Surrogate-model predictions

ML-predicted hybrid DFT (HSE06) predicts that Cr on C's site next to a vacancy of C in 4H-SiC (space group P63mc) has a binding energy of the complex for neutral defects (positive means attraction) of 2.14 eV.
ML-hybrid DFT (HSE06) predicts that the F–Be complex (F_O–Be_Hf) in monoclinic HfO2 has a binding energy of the complex for Be_Hf^0 + F_O^+ → (Be_Hf-F_O)^+ (positive means attraction) of 0.64 eV.